Fe6Si5 (C2/m), (20-1) facet
functional: an ML model of the study of adsorption in HSE06 (starting from r2SCAN's structures)
adsorption energy E_ads of S at the HSE06 level: -1.64 eV